Q: What does an ML model of the study of adsorption in HSE06 (starting from r²SCAN's structures) give for a (103)-oriented SnGa2MgP4 surface in I-42m?
A: The energy of adsorption of CO from the Heyd–Scuseria–Ernzerhof (HSE06) functional is -0.57 eV.

Task: estimate the ML model of the study of adsorption in HSE06+D4 (starting from r²SCAN's structures) result for a (132)-oriented ReTiB3 surface in Cmcm.
Answer: ΔE_ads(OH) at the HSE06-D4 level -1.20 eV

Task: estimate the ML-r2SCAN result for Ni and V on each other's sites in V2Ni in Fd-3m (charge: 0).
Answer: total energy change on exchanging the positions of two nearby atoms 0.55 eV

Q: What does ML-r2SCAN give for O solute in Al at 650 K?
A: The ΔG_seg at grain boundaries is -0.31 eV.

Task: estimate the ML-r2SCAN result for RuInO4 in P-1 (remark: without LO-TO splitting).
Answer: highest optical phonon frequency at Γ 756 cm^-1

Q: What does ML-r2SCAN give for Lu2CaO4 in Imma?
A: The mean linear CTE at 300 K is 6.7 ppm/°C.

Task: estimate the ML-r²SCAN+rVV10 result for v_Te^× in tin ditelluride (SnTe2) in R-3m (Te-rich).
Answer: defect formation enthalpy ΔHf 0.87 eV

Q: What does ML-r2SCAN give for RhLiNa2H6 in P-3m1?
A: The high-frequency dielectric constant ε∞ (r2SCAN) is 3.15.

Task: estimate the ML-r²SCAN+rVV10 with HSE06 band edges result for Ga_In in GaInSe3 in Cc (remark: further charges may be stable).
Answer: ε(+/0) − Ev 0.01 eV

Q: What does ML-r2SCAN give for Ba2Sb2O7 in Ima2?
A: The static relative permittivity is 14.7.

Task: estimate the ML-r²SCAN+rVV10 with HSE06 band edges result for AgGaTe2(101)/BaPdS2(110).
Answer: valence band offset ΔEv (positive if lower in the substrate) 0.37 eV

Task: estimate the ML-r2SCAN result for a (31-2)-oriented Sc6SeS5 surface in C2/m.
Answer: E_vac − EF 2.72 eV

Q: What does ML-r2SCAN give for amorphous arsenic-selenium (26 at.% As and 74 at.% Se) (remark: a learned potential made the glass)?
A: The DC dielectric constant is 10.0.

Q: What does ML-r²SCAN+rVV10 give for amorphous In21.4Ge9.6Si5.9O63.1 (remark: a learned potential made the glass)?
A: The formation energy is -1.97 eV per atom.

Task: estimate the ML model of the study of a defect (r²SCAN, against HSE06's band edges) result for H_i in ordered Cd0.125Hg0.875S in P-1 (remark: further charges may be stable).
Answer: defect formation energy for a midgap Fermi level, minimized over the allowed atomic chemical potentials 0.33 eV

Q: What does ML-r²SCAN+rVV10 give for Rb3Cs4SbH6 in R32?
A: The enthalpy of formation is -0.31 eV per atom.

Q: What does ML-r²SCAN+rVV10 give for PdSr6P in C2/m?
A: The plasma frequency is 1.95 eV.

Task: estimate the ML-r²SCAN+U result for Co2HgBa3O6 in C2 (at 300 K).
Answer: isotopically pure lattice thermal conductivity 1.29 W/(m K)

Task: estimate the ML-HSE06 result for Ra3YGe3B5O18 in C2.
Answer: predicted band gap Eg 5.96 eV

Q: What does ML-HSE06 + spin-orbit coupling give for InP/GaP0.1875Sb0.8125 on InP(110) (remark: this method failed a lab check)?
A: The conduction band offset ΔEc (positive if lower in the first layer) is 0.42 eV.

Q: What does ML-r²SCAN with HSE06 band edges give for ErPt2 on InAlAs2(001) (remark: this method failed a lab check; 4f levels left out)?
A: The electron barrier height is 0.38 eV.

Q: What does ML-r2SCAN give for the (01-18) surface of TiTa2C2 in R-3m?
A: The E_vac − EF is 3.76 eV.

Q: What does ML-PBE0 give for LuAg3La2Ca3F18 in P3?
A: The enthalpy of formation is -3.54 eV per atom.

Q: What does ML-r2SCAN give for NaLi2P9Pb3O27 in P-1?
A: The static relative permittivity is 11.5.

Q: What does ML-r²SCAN+rVV10 on a learned potential's paths give for vacancy-mediated Zn self-diffusion in ordered Hg0.25Zn0.75Te in P-43m (ion charge: 2, path: the easiest)?
A: The activation barrier for hopping is 1.29 eV.

Q: What does ML-r²SCAN+rVV10 with HSE06 band edges give for a Hf2S(0001) contact to KO(111), fit 3 (remark: this method failed a lab check)?
A: The electron barrier height is 3.38 eV.

Q: What does ML-r²SCAN+rVV10 with HSE06 band edges give for the monolayer PbI2/ZrC(100) interface (remark: this method failed a lab check)?
A: The electron barrier height is -0.33 eV.

Q: What does ML-r2SCAN give for Cu3RhPt2 in Fddd?
A: The plasma frequency is 3.83 eV.

Q: What does ML-PBEsol give for the (140) surface of NaCaSc15ZrSi18 in Amm2?
A: The surface formation energy is 1.25 J m⁻².

Q: What does ML-r²SCAN+rVV10 with HSE06 band edges give for Se on As's site in Re3Cu3As4 in R-3 (in the growth that favours it most) (remark: further charges may be stable)?
A: The formation energy with the Fermi level at midgap is 1.24 eV.

Q: What does ML-r2SCAN give for CuTi18Zr7Sb25 in P-1?
A: The shear modulus is 59 GPa.

Task: estimate the ML-r²SCAN+rVV10 with HSE06 band edges result for monolayer SnS2 on Ti2CCl2 (remark: this method failed a lab check).
Answer: electron barrier height 0.25 eV